Formula, Symmetry, Theory, Electron-phonon resistivity at 300 K [uOhm cm]
CPd2Rh2Ru2Zr8, Pnma, ML-DFT (r2SCAN), 96
CoFe6Ga2IrMn6, P1, ML-DFT (PBEsol), 87
As6Ir7Lu4, I-4m2, ML-PBEsol + SOC, 133
SrIrGe, P213, ML-DFT (r2SCAN), 46.0
SrLa3CuSi2Ni5, I4/mmm, ML-DFT (r2SCAN), 57
MnRuSb, F-43m, ML-DFT (PBEsol), 41.8
B2Ir7Y3, R-3m, ML-DFT (r2SCAN), 93
Ga5SnSr2, Cmcm, ML-DFT (r2SCAN), 53
B3CPmPt2Ta3, R-3, ML-DFT (r2SCAN), 85
C2Mg3O6Ti3, R-3c, ML-DFT (PBEsol), 63
W2RhIr, Pmmm, ML-PBEsol + SOC, 9.8
Cr9N2Pu7, P-6m2, ML-DFT (PBEsol), 150
CZr, Fm-3m, ML-DFT (PBEsol), 16.5
Ba8Sr6Ir, Cm, ML-PBEsol + SOC, 84
AlCo4Mn3, P4/mmm, ML-DFT (PBEsol), 28.6
ZrIn14Si3, P-31c, ML-DFT (r2SCAN), 47
ZrAg2Pd, Fm-3m, ML-DFT (r2SCAN), 27.8
B2InIr2, I4/mmm, ML-DFT (r2SCAN), 17.6
Hf2NPSe, R3m, ML-DFT (r2SCAN), 43.4
Ag6Ga7In4Rh6Y12, C2/m, ML-DFT (r2SCAN), 77
IrLi5O6, C2/m, ML-DFT (PBEsol), 109
Rh2Zn3, P4/m, ML-DFT (PBEsol), 9.9
GeSe4Sn3, R-3m, ML-DFT (r2SCAN), 81
Ge4Mo4Sm3, Immm, ML-DFT (r2SCAN), 95
YRhGaSb3, P3m1, ML-DFT (PBEsol), 54
CoCrPd2, P4/mmm, ML-DFT (PBEsol), 11.6
Au12Be9Ni4Zn3, C2/m, ML-PBEsol + SOC, 14.3
PtSb3Zr2, P-4m2, ML-DFT (r2SCAN), 48
V5Ge2MoPt12, C2, ML-DFT (PBEsol), 100
BeIn3Sr2, Cm, ML-DFT (PBEsol), 39.4
CP3Sb6, P4/mmm, ML-DFT (r2SCAN), 29.7
CMo, Pm-3m, ML-PBEsol + SOC, 19.8